Machine-learning estimates, not calculations

{"formula": "Au(111) on α-MoB-type WB(110)", "xc": "surrogate r2SCAN+rVV10", "remark": "this method has passed no lab check, and failed one on pairs that react", "work of separation [J/m²]": 2.45}
{"formula": "CrB(021) [Cmcm] on top of NbGa3(101) [I4/mmm]", "xc": "surrogate r2SCAN+rVV10", "work of separation [J/m²]": 4.42}
{"formula": "Sr(111) on TiAl-terminated antiperovskite-type Ti3AlN(111)", "xc": "surrogate r2SCAN+rVV10", "remark": "this method has passed no lab check, and failed one on pairs that react", "work of separation [J/m²]": 1.71}
{"formula": "Ni3Si(111) [Pm-3m] on top of SnO2(101) [P4_2/mnm]", "xc": "surrogate r2SCAN+rVV10", "remark": "this method failed a lab check: work of separation", "work of separation [J/m²]": 2.06}
{"formula": "ScAl3(111) [Pm-3m] on top of BaMoO3(111) [Pm-3m]", "xc": "surrogate r2SCAN+rVV10", "work of separation [J/m²]": 3.31}
{"formula": "Sr3SnO(100) [Pm-3m] on top of Ti3Al(10-10) [P6_3/mmc]", "xc": "surrogate r2SCAN+rVV10", "work of separation [J/m²]": 1.89}
{"formula": "Ni3P(110) [I-4] on top of LaCuOSe(100) [P4/nmm]", "xc": "surrogate r2SCAN+rVV10", "remark": "this method failed a lab check: work of separation", "work of separation [J/m²]": 1.16}
{"formula": "CuAlSe2(101) [I-42d] on top of ZnSb(010) [Pbca]", "xc": "surrogate r2SCAN+rVV10", "work of separation [J/m²]": 0.5}